Machine-learning estimates, not calculations

We ran estimated r2SCAN+rVV10 on the orthorhombic Ga(100)/orthorhombic CuTe(001) interface and found that its work of interfacial separation is 0.44 J/m^2.